These calculated values have been blurred a little, so none is exact

With approximate HSE06 hybrid DFT, we obtain for the Be_Al-H_i associate in AlAs (remark: Be_Al–H_i(-2) is lower with its parts further apart) an E_CBM - E(2−/0) of 0.27 eV.

Calculations on Mg on Zr's site next to Nb on Zr's site in monoclinic ZrO2 [P21/c] with approximate HSE06 hybrid DFT (remark: the host may rearrange around Mg_Zr–Nb_Zr(+2); the host may rearrange around Mg_Zr–Nb_Zr(+1)) yield an E_CBM - E(+/2+) of 4.43 eV.

Calculations on the B_Si-Ge_Si associate in 4H-SiC [P6_3mc] with approximate HSE06 hybrid DFT (remark: at or just beyond a band edge in HSE06) yield an E_CBM - E(0/+) of 3.42 eV.

Calculations on the Cl_S-V_S associate in 2H-MoS2 [P6_3/mmc] with approximate HSE06 hybrid DFT (remark: Cl_S–v_S(+1) has its parts in two layers) yield an E_CBM - E(0/+) of 1.33 eV.

Calculations on Ga on Ge's site next to N on Ge's site in diamond-cubic Ge [Fd-3m] with approximate HSE06 hybrid DFT yield an E_CBM - E(2−/−) of -0.02 eV.

With approximate HSE06 hybrid DFT, we obtain for Al on Si's site next to interstitial Fe in diamond cubic Si [Fd-3m] an E_CBM - E(0/+) of 1.51 eV.

With approximate HSE06 hybrid DFT, we obtain for a C_O center in HfO2 [Pca2_1] an E_CBM - E(2+/3+) of 2.96 eV.

With approximate HSE06 hybrid DFT, we obtain for the Mg_Al-V_Al associate in rhombohedral LaAlO3 (remark: the host may rearrange around Mg_Al–v_Al(+2); the host may rearrange around Mg_Al–v_Al(0)) an E_CBM - E(0/2+) of 5.37 eV.

Calculations on As on C's site in C [Fd-3m] with approximate HSE06 hybrid DFT yield an E_CBM - E(0/+) of 0.26 eV.

With approximate HSE06 hybrid DFT, we obtain for Ge on Y's site next to Si on Y's site in cubic Y2O3 [Ia-3] an E_CBM - E(2−/0) of 0.59 eV.

Calculations on the Mg_Ti-H_i associate in anatase TiO2 [I4_1/amd] with approximate HSE06 hybrid DFT (remark: the host may rearrange around Mg_Ti–H_i(+2); the host may rearrange around Mg_Ti–H_i(+1)) yield an E_CBM - E(+/2+) of 2.75 eV.

With approximate HSE06 hybrid DFT, we obtain for the Be_Al-V_Al associate in AlN (remark: Be_Al–v_Al can rearrange into a lower defect) an E_CBM - E(2−/−) of 3.1 eV.